The ML-estimated elastic constant c12 of Pd$_{0.93}$Ni$_{0.07}$ is 158 GPa at ambient temperature.

Inset: Cu$_{0.98}$Au$_{0.02}$; ML-estimated elastic constant C12 = 88 GPa.

Typical value at room temperature, ML-estimated elastic stiffness c_12 of Dy$_{0.04}$Pr$_{0.96}$ (P6$_3$/mmc, no. 194): 20.7 GPa

Nominal ML-estimated C_12 of Ce$_2$OF$_4$: 53 GPa